# A fitted model's guesses for materials that may not exist

| crystal | space group | case | method | remark | result |
|---|---|---|---|---|---|
| amorphous Ge16Te51Se33 | - | - | ML-r²SCAN with HSE06's shift | a learned potential made the glass; this method failed a lab check | estimated Tauc gap energy E_T 0.87 eV |
| melt-quenched amorphous Se-Si-Ge (18 at.% Si and 8 at.% Ge, balance Se) | - | - | ML-r²SCAN+D3 | a learned potential made the glass | energy of formation -0.25 eV per atom |
| Sb3Te2Se2 | C2/m | (111) surface | ML-r²SCAN+rVV10 | - | γ_surf 0.23 J m-2 |
| Cd0.1875Mg0.8125S/Al0.125Ga0.875As0.8125P0.1875 on GaP(001) | - | - | ML-HSE06+SOC | this method failed a lab check | conduction band offset E_c(second layer) − E_c(first layer) 0.15 eV |
| largely disordered AlSc on amorphous HfO2 | - | - | ML-r2SCAN | a learned potential made the glass | unrelaxed W_sep 3.49 J m-2 |
| C4H3BrClN3 | P2_1/c, no. 14 | - | ML-r²SCAN+rVV10 | - | hole eff. mass 5.6 m_0 |
| Sr2CaLu2Ti3O12 | P-1 | - | ML-r²SCAN+rVV10 | - | incompressibility 177 GPa |
| Cs6Li14TiO12 | I4/m, no. 87 | Vac_Cs migration, ion charge: 3, path: the easiest | ML-r²SCAN on a learned potential's paths | - | migration energy 0.63 eV |
| K14Na7Tl3Sb8Br48 | P-3m1, no. 164 | - | ML-r²SCAN+rVV10 | - | hole eff. mass 1.70 m_0 |
| SrVO3/O-terminated diamond(110) | - | - | ML-r2SCAN | - | interfacial energy -2.02 J m-2 |
| melt-quenched amorphous aluminum tantalum silicon oxide (Al0.6Ta0.25Si0.15O1.825) | - | - | ML-HSE06 | a learned potential made the glass | estimated E_g including tail states 5.04 eV |
| interface of AgSbO3 with BaxCa1−xTiO3 (x = 0.5), strained to NdScO3 (001) | - | - | an ML model of a dielectric-dependent hybrid+SOC | this method failed a lab check | conduction band offset E_c(second layer) − E_c(first layer) 1.86 eV |